Crystal	Symmetry	System	Functional	Result
orthorhombic Ge3S5	Pcca, No. 54	evaluated at temperature T = 300 K	ML-r2SCAN+rVV10	isotopically pure lattice thermal conductivity 2.37 W/(m K)
hexagonal Cs2K3NiAs2	P6_3/mmc, No. 194	-	ML-r2SCAN+rVV10	mean lattice thermal conductivity with one isotope of each element at 300 K by the Boltzmann equation in r2SCAN 0.55 W/(m K)
tetragonal Sr2BeN2	I4/mmm, No. 139	temperature: 300	ML-r²SCAN	mean lattice thermal conductivity with one isotope of each element at 300 K by the Boltzmann equation in r2SCAN 8.6 W/(m K)
TiSn7O16	Immm	-	ML-r²SCAN	mean lattice thermal conductivity with one isotope of each element at 300 K by the Boltzmann equation in r2SCAN 25.6 W/(m K)